non-crystalline Al$_2$O$_3$-SiO$_2$-ZnO (molar ratio 42.9:51.4:5.7) | ML-r²SCAN+rVV10 (remark: a learned potential made the glass) | density: 2.9 g/cm³
Cd3Bi on amorphous HfO2 with 2 O/nm² between them | ML-r²SCAN (remark: a learned potential made the glass) | unrelaxed work of separation: 1.8 J/m²
MgHfO3 (R3c), (11-20) surface | an ML model of the study of adsorption in HSE06+D4 (starting from r²SCAN's structures) | adsorption energy of F by HSE06+D4: 0.2 eV
La$_3$O$_4$I (#63), iodine-on-oxygen antisite defect | ML-r²SCAN with HSE06 band edges (remark: further charges may be stable) | transition level above valence band (0/-1): 4.6 eV